Estimated by a model fitted to DFT

According to surrogate r2SCAN+rVV10, a tetragonal CuAu(110)/rhombohedral Bi$_2$Se$_3$(0001) stack (remark: this method failed a lab check: work of separation) has a work of separation of 0.9 J/m². At the surrogate r2SCAN+rVV10 level, a tetragonal Cu$_2$CdSiTe$_4$(001)/cubic RbMnF$_3$(100) stack shows a work of separation of 0.51 J/m². At the surrogate r2SCAN+rVV10 level, Pm-3n V3Sb(100) on I-4 Zr3Te(100) shows a work of separation of 3.25 J/m². According to surrogate r2SCAN+rVV10, a trigonal TiTe$_2$(0001)/hexagonal Tm(0001) stack has a work of separation of 2.04 J/m².